Neither calculated nor measured, every value below is a machine-learned model's estimate of what the named method would find. Some random noise has been added.

Entry for one W atom in place of a host Si atom and the Hf_N substitutional defect in adjacent positions in the Si2N2O lattice: surrogate HSE06 binding energy (drop in energy from two distant neutral defects to one neutral pair) = about 2.7 eV.
Surrogate HSE06 puts the pair binding energy for a defect pair in wurtzite BeO with the N_O substitutional defect next to the Fe_i defect (remark: all defects neutral) at 6.7 eV.
For reference, the surrogate r2SCAN interface segregation energy (lowest-energy interface site minus semiconductor bulk site) for the Zn interstitial in the interfacial region of ScCo/Si(110) (remark: an idealized interface) is about -2.8 eV.
Density functional theory with surrogate r2SCAN puts the interfacial dopant segregation energy for the Au interstitial at the Hf5Ge3 (Mn5Si3 type)/Si(001) interface (remark: an idealized interface) at -3.1 eV.
